Machine-learning estimates, not calculations

Formula; Method; Remark; Result
trigonal Ag2BaS2(0001) on a trigonal Pr2O3(0001) substrate; surrogate r²SCAN+rVV10; -; interface separation energy 0.8 J/m²
palmierite-type Sr3V2O8(0001) on a rhombohedral YOF(0001) substrate; surrogate r²SCAN+rVV10; -; interface separation energy 0.4 J/m²
B1 MgO(100) on a cubic NbRuSb(110) substrate; surrogate r²SCAN+rVV10; -; interface separation energy 0.9 J/m²
Pm-3m CoGa(110) on P63/mmc InGaO3(11-20); surrogate r²SCAN+rVV10; this method failed a lab check: work of separation; interface separation energy 1.6 J/m²
Pm-3m ZrRu(100) on P3121 IrGe4(0001); surrogate r²SCAN+rVV10; -; interface separation energy 4.3 J/m²
tetragonal ZnGeP2(110) on a cubic LiBr(100) substrate; surrogate r²SCAN+rVV10; -; interface separation energy 0.3 J/m²
body-centered cubic Li(110) on a polar orthorhombic ZrO2(110) substrate; surrogate r²SCAN+rVV10; this method failed a lab check: work of separation; interface separation energy 1.7 J/m²
CaF2-type NiSi2(110) on an orthorhombic Nb3B4(001) substrate; surrogate r²SCAN+rVV10; -; interface separation energy 3.8 J/m²
film of Ce(001) on rock salt-structured NaF(001); surrogate r²SCAN+rVV10; this method failed a lab check: a work of adhesion's change between two substrates; work of interfacial separation per unit area 0.5 J/m²
orthorhombic IrGe(001) on a high-temperature BaGeO3(001) substrate; surrogate r²SCAN+rVV10; this method failed a lab check: work of separation; interface separation energy 1 J/m²
Ga(010) on Nb-ended Nb2AlC(0001) (211 MAX structure); surrogate r²SCAN+rVV10; this method has passed no lab check, and failed one on pairs that react; work of interfacial separation per unit area 3.9 J/m²
I41/amd Sn(110) on Cmce KO(111); surrogate r²SCAN+rVV10; this method failed a lab check: work of separation; interface separation energy 0.4 J/m²